# Learned estimates of DFT results (not first-principles results)

Calculations on SrAg4Ga2 in I4/mmm, No. 139 with ML-r2SCAN+rVV10 yield an E_f of -0.19 eV/atom.